Estimates, from a fitted model

# ML-estimated energy gap [eV]; ML-estimated volume per atom [Å³]; ML-estimated thermal conductivity λ [W/(cm K)]; ML-estimated bulk modulus [GPa]
Ba3Mo0.9W0.1NbO8.5, 3.4, 15.15, 0.0112, 71
Ca4Zr0.96Hf0.04Ru3O12, 0.56, 11.78, 0.0250, 174
Ho2GeO5, 5.5, 13.74, 0.0350, 102
NaLiGe2H4O7, 5.5, 10.88, 0.0190, 42.6
Fe0.98Te0.44Se0.56, 0.59, 20.2, 0.0332, 34.3
rhombohedral NaGd0.6Nd0.4S2 (R-3m), 3.5, 23.6, 0.0206, 46.7
Mn0.84Mg0.16Fe2O4, 1.7, 10.91, 0.067, 160
barium thioaluminate, 5.0, 25.1, 0.0195, 37.6